Predictions of a model fitted to DFT for known or invented materials (not calculations).

ML-r²SCAN+rVV10 run on ThHfFe2H6 (10-17) (R-3m, no. 166) finished: surface energy = 1.56 J/m2
ML-r²SCAN+rVV10 run on NbZn2Ga (110) (P4/mmm, no. 123) finished: surface energy = 2.19 J/m2
ML-DFT-r2SCAN run on Ag5In4 (P-1, no. 2) finished: plasma frequency = 6.66 eV
ML-r²SCAN+rVV10 run on glassy (ZnO)0.592(In2O3)0.261(Al2O3)0.148 (remark: a learned potential made the glass) finished: Young's modulus = 104 GPa
ML-r²SCAN+U run on NiRhNbO6 (P4_2nm, no. 102) finished: bulk modulus = 204 GPa
ML-r²SCAN+rVV10 with HSE06 band edges run on molybdenum ditelluride monolayer on an AuIn2(111) electrode (remark: this method failed a lab check) finished: electron barrier = 0.53 eV
ML-DFT-r2SCAN run on CoWN2 (P63/mmc), (0001) surface finished: surface energy = 2.29 J/m2
ML-DFT-r2SCAN run on Sc3Mn3Si3SnRu (Cc, no. 9) finished: plasma frequency = 1.28 eV
ML-r²SCAN with hybrid band edges run on a-Ti0.6La0.4O1.54N0.17/gallium antimonide interface (remark: a learned potential made the glass; this method failed a lab check) finished: electron barrier = 1.38 eV
ML-DFT-r2SCAN run on MgBi (I4_1/amd, no. 141) finished: phonon-limited resistivity at 300 K = 31.6 μΩ cm
ML-r²SCAN+rVV10 run on Mg3Al3Ga4Sb6As3 (C2/c, no. 15) (remark: without LO-TO splitting) finished: top optical phonon = 346 cm-1
ML-r²SCAN+rVV10 run on film of zirconium(0001) on titanium nitride (100), coincidence cell 2 (remark: this method failed a lab check) finished: work of separation = 2.93 J/m²
ML-DFT-HSE06 run on Ce3As2N2 (310) (C2/m, no. 12), from the bulk band edges finished: ionization energy = 4.25 eV
ML-DFT-r2SCAN run on U2RhSi3 (P6/mmm, no. 191) finished: energy of formation = -0.70 eV/atom
ML-r²SCAN+rVV10 run on film of hafnium tritelluride (001) on silicon(100), coincidence cell 4 (remark: this method failed a lab check) finished: work of separation = 0.90 J/m²
ML-r²SCAN+rVV10 run on Pnma SrIn2O4(001) on R-3m RbSmSe2(10-11) (remark: this method failed a lab check) finished: work of separation = 0.78 J/m²
ML-DFT-r2SCAN run on crystalline Be on amorphous ZrO2 (remark: a learned potential made the glass; this method failed a lab check) finished: effective work function = 3.92 eV
ML-DFT-r2SCAN run on LiTiCoH6 (Pbcm, no. 57) (remark: without LO-TO splitting) finished: top optical phonon = 1863 cm-1
ML-DFT-r2SCAN run on Cs4HgBr3 (104) (P4/mmm, no. 123) finished: adsorption energy of OH by r2SCAN = -0.79 eV
ML-PBE0 run on Al2O3 (C2/m), Mo on Al's site (remark: further charges may be stable) finished: transition level above valence band (+1/0) = 3.59 eV
an ML model of a dielectric-dependent hybrid+SOC run on β-Al1.25In0.5Ga0.25O3/β-(Al0.625Ga0.375)2O3 heterojunction, coherently strained to (010)-oriented β-In0.25Ga1.75O3 (remark: this method failed a lab check) finished: hole barrier from the first layer into the second = -0.10 eV
ML-r²SCAN+rVV10 run on amorphous Sn83Al10Si7 oxide (remark: a learned potential made the glass) finished: formation energy = -1.93 eV/atom
ML-r²SCAN+rVV10 run on AgRb2TaSe4 (001) (P-42m, no. 111), from the bulk band edges finished: ionization energy = 4.40 eV
ML-r²SCAN+rVV10 run on Ba2Na3Np2Tl3S15 (P-1, no. 2) finished: hole mass = 2.93 m_e